Be7AlAsTe7 (Pmm2), As vacancy | ML-r²SCAN+rVV10 with HSE06 band edges (remark: further charges may be stable) | trap level E_t − E_v (+1/0): 1.23 eV
crystalline Mo3TaC4 on amorphous HfO2 | ML-r2SCAN meta-GGA (remark: a learned potential made the glass; this method failed a lab check) | effective gate work function φ_m,eff: 4.26 eV
Ag₄SnAl₇ intermetallic (#65) | ML-r2SCAN meta-GGA | Drude plasma frequency: 6.69 eV
(0 1 0)-oriented Ge2 O6 Rb1 Sc1 surface (#15) | ML-r2SCAN meta-GGA | valence band maximum below the vacuum level: 6.51 eV
rubidium cobalt trichloride (#194) | ML-r²SCAN+U+rVV10 | enthalpy of formation: -1.60 eV/atom
Hg3 S10 Se3 W6 (#59), Vac(S) | ML-r²SCAN+rVV10 with HSE06 band edges (remark: further charges may be stable) | trap level E_t − E_v (+1/0): 0.19 eV
Fd-3m La2Hf2O7(110) on Cmc21 Sr2Nb2O7(010) | ML-r²SCAN+rVV10 with HSE06 band edges | E_v(film) - E_v(substrate): 0.63 eV
junction between InₓGa₁₋ₓAs (x = 0.6875) and In₀.₉₃₇₅Ga₀.₀₆₂₅As₀.₅₆₂₅P₀.₄₃₇₅ on InP(001) | ML-HSE06 + spin-orbit coupling (remark: this method failed a lab check) | E_v(first layer) - E_v(second layer): 0.16 eV
glassy Mo₅₀Si₄₃Ni₇ | ML-r2SCAN meta-GGA (remark: a learned potential made the glass; the modulus is about 15% above a fully relaxed glass's) | tensile modulus: 199 GPa
Mo3Ni3P2S (P-62m) | ML-HSE06 hybrid DFT | estimated band gap E_g: 0.00 eV
lanthanum zinc nickel phosphide La₁₃Zn₄₆Ni₂P₄ (#38), La and Zn on each other's sites, charge: 0 | ML-r2SCAN meta-GGA | close anti-site pair energy: 2.44 eV
Si(001) contacted by VB, with Ti segregated at the interface | ML-r2SCAN meta-GGA | interfacial energy: 1.63 J/m²
(1 0 1)-oriented ordered ZnGe₀.₅Si₀.₅As₂ surface (#121) | ML-r²SCAN+rVV10 | γ_surf: 0.92 J/m²
amorphous SiO₂/HfO₂ with a mixed-oxide dipole layer (75% Be, 25% B) | ML-r2SCAN meta-GGA (remark: a learned potential made the glass; this method failed a lab check; the HfO2 is largely crystalline) | V_t shift: 0.077 V
B6 Ba3 Ge1 Se18 Si2 (#1) | ML-r2SCAN meta-GGA | ε(0): 10.8
(0001)-oriented As7 La7 Ni8 Pd10 Sb7 surface (#160) | ML-r2SCAN meta-GGA | electron work function: 4.17 eV